These calculated values have been blurred a little, so none is exact

{"formula": "3C-SiC", "case": "Si vacancy and O at a site normally held by C on neighbouring sites", "xc": "approximate HSE06", "remark": "v_Si can rearrange into a lower defect", "binding energy in the neutral charge state [eV]": 4.57}
{"formula": "cubic GaAs", "case": "In on Ga's site next to a vacancy of As", "xc": "approximate HSE06", "remark": "v_As can rearrange into a lower defect", "complex binding energy with E_F at the valence band's top [eV]": 0.75}
{"formula": "zircon (ZrSiO4)", "case": "P in place of one Si atom next to the Si vacancy", "xc": "approximate HSE06", "remark": "the host may rearrange around P_Si–v_Si(+3); P_Si–v_Si(+3) has rearranged away from the named sites; P_Si–v_Si can rearrange into a lower defect; a lower state of P_Si–v_Si(+3) may be missing; v_Si(0) can rearrange into a lower defect; the host may rearrange around v_Si(0); v_Si can rearrange into a lower defect", "binding energy of the complex formed via P_Si(+1) + v_Si(0) + 2 h⁺ → P_Si–v_Si(+3) [eV]": 1.75}
{"formula": "monoclinic ZrO2", "sg": "P21/c", "case": "Al_Zr substitution paired with a Ge_Zr substitution", "xc": "approximate HSE06", "association energy for Al_Zr(-1) + Ge_Zr(0) → Al_Zr–Ge_Zr(-1) [eV]": 0.36}